Properties predicted by machine learning for possibly hypothetical materials.

[ML-r²SCAN] O7 Rb2 U2 [C2/m] (remark: without LO-TO splitting): ω_max(Γ) = 813 1/cm
[ML-HSE06 with spin–orbit coupling] InSb0.125As0.875/In0.0625Al0.9375As0.3125Sb0.6875 heterojunction, coherently strained to (001)-oriented GaSb (remark: this method failed a lab check): conduction band step from InAs0.875Sb0.125 to In0.0625Al0.9375As0.3125Sb0.6875 = 1.24 eV
[an ML model of a dielectric-dependent hybrid with spin–orbit coupling] Ba0.5Pb0.5Hf0.25Sn0.75O3/Sr0.5Pb0.5ZrO3 on LaScO3(001) (remark: this method failed a lab check): conduction band step from Ba0.5Pb0.5Hf0.25Sn0.75O3 to Sr0.5Pb0.5ZrO3 = 0.76 eV
[ML-r²SCAN] Br4 Ta5 [C222_1]: enthalpy of formation = -0.53 eV atom⁻¹
[ML-r²SCAN] Cs2Sr3Sn5O12 [P4/mbm], neutral Sn vacancy, Sn-rich: defect formation enthalpy ΔHf = 2.31 eV
[ML-r2SCAN+U+rVV10] N2 O7 Ti1 [P2/m]: estimated bandgap = 2.83 eV
[ML-r²SCAN] I solute in Al at 800 K: free energy change per solute atom on segregation from the bulk to grain boundaries = -1.76 eV
[ML-r2SCAN with HSE06 band edges] In3 Ru1 [P4_2/mnm], Pd atom occupying an In lattice site, in the growth that favours it most (remark: further charges may be stable): formation energy (EF = Eg/2) = 1.90 eV
[ML-r2SCAN+rVV10] Co1 Na6 Se4 [P6_3mc], (10-10) face: ionization potential (IP) = 3.25 eV
[an ML model of the study of a defect (r2SCAN, against HSE06's band edges)] Bi2Mo3O12 [P21/c], interstitial H (remark: further charges may be stable): energy of formation of the defect with the Fermi energy at the gap centre, in the growth limit that favours it = -0.13 eV
[ML-HSE06] CaMoO3 [Pnma], Sb on Mo's site (remark: further charges may be stable): transition level ε(0/+) measured from the VBM = 0.88 eV
[ML-r²SCAN] Cs1 H1 O4 Ru1 Sr1 [P2_1], (1 0 -1) face: ionization potential (IP) = 2.95 eV